According to ML-r2SCAN+rVV10, non-crystalline aluminum calcium silicon oxynitride (Al0.47Ca0.35Si0.18O0.845N0.38) (remark: a learned potential made the glass) has a dens. of 3.0 g cm⁻³.
According to ML-r2SCAN+rVV10, amorphous Si58Ca38Ge4 oxynitride with 32% N (remark: a learned potential made the glass) has a dens. of 2.9 g cm⁻³.
According to ML-r2SCAN, non-crystalline Si0.52W0.48 (remark: a learned potential made the glass) has a dens. of 11.8 g cm⁻³.
According to ML-r2SCAN+rVV10, amorphous Zr55Al33B12 oxide (remark: a learned potential made the glass) has a dens. of 4.5 g cm⁻³.
At the ML-r2SCAN level, a-Fe0.6B0.33Zr0.07 (remark: a learned potential made the glass) shows a dens. of 7.0 g cm⁻³.
According to ML-r2SCAN, a-Cu0.91Y0.09 (remark: a learned potential made the glass) has a dens. of 8.1 g cm⁻³.
According to ML-r2SCAN+rVV10, amorphous Hf61Si28Al11 oxynitride with 55% N (remark: a learned potential made the glass) has a dens. of 7.6 g cm⁻³.
At the ML-r2SCAN+rVV10 level, amorphous Ge25Ga26Te24Se25 (remark: a learned potential made the glass) shows a dens. of 5.1 g cm⁻³.
At the ML-r2SCAN+rVV10 level, a-SiKON (31.4 at.% Si, 5.1 at.% K, 59.7 at.% O and 3.8 at.% N) (remark: a learned potential made the glass) shows a dens. of 2.3 g cm⁻³.
According to ML-r2SCAN+rVV10, non-crystalline BAlOx (B:Al = 76:24) (remark: a learned potential made the glass) has a dens. of 2.1 g cm⁻³.
According to ML-r2SCAN+rVV10, amorphous Mg67Al31Ca2 oxynitride with 20% N (remark: a learned potential made the glass) has a dens. of 2.9 g cm⁻³.
At the ML-r2SCAN level, amorphous Ti-Ca-Mo alloy (28 at.% Ca and 5 at.% Mo, balance Ti) (remark: a learned potential made the glass) shows a dens. of 3.3 g cm⁻³.
According to ML-r2SCAN+rVV10, amorphous Zn67Si21Sn12 oxide (remark: a learned potential made the glass) has a dens. of 5.0 g cm⁻³.
At the ML-r2SCAN+rVV10 level, non-crystalline Ba0.54Si0.35Ti0.11Ox (remark: a learned potential made the glass) shows a dens. of 4.5 g cm⁻³.
According to ML-r2SCAN+rVV10, non-crystalline Si0.43Sr0.33Al0.24Ox (remark: a learned potential made the glass) has a dens. of 3.3 g cm⁻³.
At the ML-r2SCAN+rVV10 level, non-crystalline hafnium lutetium oxynitride (Hf0.92Lu0.08O1.001N0.64) (remark: a learned potential made the glass) shows a dens. of 10.0 g cm⁻³.
At the ML-r2SCAN+rVV10 level, non-crystalline P0.54Ta0.31In0.15 (remark: a learned potential made the glass) shows a dens. of 8.3 g cm⁻³.
At the ML-r2SCAN+rVV10 level, amorphous Si38B38Al24 oxide (remark: a learned potential made the glass) shows a dens. of 2.2 g cm⁻³.
At the ML-r2SCAN+rVV10 level, non-crystalline Te0.73As0.15Si0.12 (remark: a learned potential made the glass) shows a dens. of 5.1 g cm⁻³.
According to ML-r2SCAN+rVV10, amorphous Zn68In18Hf14 oxide (remark: a learned potential made the glass) has a dens. of 6.6 g cm⁻³.
At the ML-r2SCAN+rVV10 level, amorphous La29P7Te64 (remark: a learned potential made the glass) shows a dens. of 5.7 g cm⁻³.
At the ML-r2SCAN+rVV10 level, non-crystalline Ge0.6Se0.34B0.06 (remark: a learned potential made the glass) shows a dens. of 4.8 g cm⁻³.
At the ML-r2SCAN+rVV10 level, amorphous W50Fe40Mg10 oxide (remark: a learned potential made the glass) shows a dens. of 5.5 g cm⁻³.
At the ML-r2SCAN+rVV10 level, non-crystalline Sn0.69Mg0.24Ga0.07Ox (remark: a learned potential made the glass) shows a dens. of 5.9 g cm⁻³.
At the ML-r2SCAN+rVV10 level, non-crystalline Sb0.43Te0.35As0.22 (remark: a learned potential made the glass) shows a dens. of 5.8 g cm⁻³.
According to ML-r2SCAN+rVV10, non-crystalline Si0.53Zn0.4Ba0.07Ox (remark: a learned potential made the glass) has a dens. of 3.6 g cm⁻³.
At the ML-r2SCAN+rVV10 level, non-crystalline Ta0.43Ge0.38Zr0.19Ox (remark: a learned potential made the glass) shows a dens. of 5.9 g cm⁻³.
According to ML-r2SCAN+rVV10, amorphous Al68Te21W11 oxide (remark: a learned potential made the glass) has a dens. of 4.4 g cm⁻³.
According to ML-r2SCAN+rVV10, non-crystalline Se0.44Te0.33Ge0.23 (remark: a learned potential made the glass) has a dens. of 4.7 g cm⁻³.
At the ML-r2SCAN+rVV10 level, non-crystalline Sb0.37Si0.36Ge0.27 (remark: a learned potential made the glass) shows a dens. of 4.9 g cm⁻³.
According to ML-r2SCAN+rVV10, non-crystalline Si0.67Ba0.16Ge0.11B0.06Ox (remark: a learned potential made the glass) has a dens. of 3.0 g cm⁻³.
According to ML-r2SCAN+rVV10, non-crystalline Bi0.48Nb0.4Ti0.12Ox (remark: a learned potential made the glass) has a dens. of 6.5 g cm⁻³.